A fitted model's guesses for materials that may not exist (not first-principles results):

When Pt2Ir2Hf3S14 in P6_3/mmc, No. 194 is calculated with ML-HSE06, the estimated smallest direct band-gap energy Eg,dir is 1.33 eV.
When the (001) surface of C6H20Cl2N4O4S in C2/c (from the bulk band edges) is calculated with ML-r²SCAN+U, the CBM depth below vacuum is 1.41 eV.
We ran ML-r²SCAN + spin-orbit coupling on Au2Li2K6S2O11 in P2_1/c, No. 14 and found that its spin-splitting coefficient α for conduction electrons is 0.0000 eV Å.
We ran ML-r2SCAN on Be3AgCo5V in P4mm, No. 99 and found that its spin polarization ratio at the Fermi energy (absolute value) is 0.4 %.